Se$_2$Y [P2$_1$/c, monoclinic] was studied in ML-r2SCAN, where its CBM effective mass equals 0.31 m₀.

Within ML-r2SCAN, K$_2$O$_{12}$PdTe$_3$ [R-3m, rhombohedral] is found to have a CBM effective mass of 1.40 m₀.

GeO$_8$PbSiSn [Pc, monoclinic] was studied in ML-r2SCAN, where its CBM effective mass equals 0.30 m₀.

Within ML-r2SCAN, Be$_3$H$_{20}$Mg$_3$Na$_8$ [P2$_1$/c, monoclinic] is found to have a CBM effective mass of 0.66 m₀.

CuO$_8$P$_2$Zr [P2$_1$/m, monoclinic] was studied in ML-r2SCAN+U, where its CBM effective mass equals 16.7 m₀.

ClO$_2$RbTl$_2$ [Pnnm, orthorhombic] was studied in ML-r2SCAN, where its CBM effective mass equals 0.75 m₀.

Within ML-r2SCAN, MnO$_3$Zn [Pnma, orthorhombic] is found to have a CBM effective mass of 1.28 m₀.

Within ML-r2SCAN+U, Al$_9$FeMg$_2$MoO$_{24}$Ti$_3$ [P-1, triclinic] is found to have a CBM effective mass of 16.4 m₀.

Within ML-r2SCAN+rVV10, Al8SbAs7 [F-43m] is found to have a CBM effective mass of 0.265 m₀.

KSe$_3$ [C2, monoclinic] was studied in ML-r2SCAN+rVV10, where its CBM effective mass equals 0.50 m₀.

Within ML-r2SCAN+rVV10, K$_2$MgS$_4$Si [P4$_2$/mcm, tetragonal] is found to have a CBM effective mass of 0.50 m₀.

NaCrSi2O6 [P21/c] was studied in ML-r2SCAN+U, where its CBM effective mass equals 7.1 m₀.

AsF$_2$H$_4$K [Pnma, orthorhombic] was studied in ML-r2SCAN, where its CBM effective mass equals 0.78 m₀.

Within ML-r2SCAN+rVV10, H$_2$Mg [P-3m1, trigonal] is found to have a CBM effective mass of 0.48 m₀.

Al$_{14}$As$_6$BeSe$_{12}$Te [R-3m, rhombohedral] was studied in ML-r2SCAN+rVV10, where its CBM effective mass equals 0.40 m₀.

Within ML-r2SCAN+rVV10, NaCaSnCl5 [Cm] is found to have a CBM effective mass of 0.95 m₀.